{"compound": "In2Fe7Ge2Rh4W", "space_group": "Pmma", "method": "ML-r2SCAN", "bulk modulus [GPa]": 177}